Estimated by a model fitted to DFT

D0a Cu3Al(021) grown on orthorhombic ScGe(111)
functional: ML-predicted r2SCAN+rVV10
work of separation: 2.29 J/m²

Cmcm SrSn(111) on P-3m1 SrMg2Sb2(0001)
functional: ML-predicted r2SCAN+rVV10
remark: this method failed a lab check: work of separation
work of separation: 0.86 J/m²

Fm-3m TiC(100) on I4/mmm Sr4As2O(001)
functional: ML-predicted r2SCAN+rVV10
remark: this method failed a lab check: work of separation
work of separation: 0.7 J/m²

Pm-3m SrTl(111) on P4/nmm TaMoN(001)
functional: ML-predicted r2SCAN+rVV10
work of separation: 1.22 J/m²

B2 LiTl(110) grown on tetragonal Ga2AsP(112) [zincblende (110)]
functional: ML-predicted r2SCAN+rVV10
remark: this method failed a lab check: work of separation
work of separation: 0.99 J/m²

cubic Ir(111) grown on tetragonal Pt3Ge(211)
functional: ML-predicted r2SCAN+rVV10
work of separation: 3.89 J/m²

cubic ScPt3(100) grown on hexagonal PtSb(10-10)
functional: ML-predicted r2SCAN+rVV10
work of separation: 2.49 J/m²

cubic Co2MnGa(110) grown on cubic GaAs(110)
functional: ML-predicted r2SCAN+rVV10
remark: this method failed a lab check: work of separation
work of separation: 2.22 J/m²

hexagonal TaS2(0001) grown on tetragonal CuAl2(101)
functional: ML-predicted r2SCAN+rVV10
work of separation: 1.33 J/m²

P6322 Ni3N(11-21) on P63/mmc MoTe2(0001)
functional: ML-predicted r2SCAN+rVV10
remark: this method failed a lab check: work of separation
work of separation: 1.17 J/m²

cubic Pd13Te3(111) grown on cubic TiW(111) [bcc (111)]
functional: ML-predicted r2SCAN+rVV10
work of separation: 5.65 J/m²

Pnma TaVO5(100) on Cmc21 Cs2Se3(110)
functional: ML-predicted r2SCAN+rVV10
work of separation: 0.35 J/m²

cubic MgAl2O4(110) grown on α-Ge3N4(10-10)
functional: ML-predicted r2SCAN+rVV10
work of separation: 2.23 J/m²

YF3(111)/AgMg(110) interface
functional: ML-predicted r2SCAN+rVV10
remark: this method failed a lab check: a work of adhesion's change between two substrates
work of separation: 0.73 J/m²

Ta2Si(112)/Pb(001) interface
functional: ML-predicted r2SCAN+rVV10
remark: this method has passed no lab check, and failed one on pairs that react
work of separation: 1.79 J/m²

body-centered cubic Li(111) grown on cubic YPt3(110)
functional: ML-predicted r2SCAN+rVV10
work of separation: 3.61 J/m²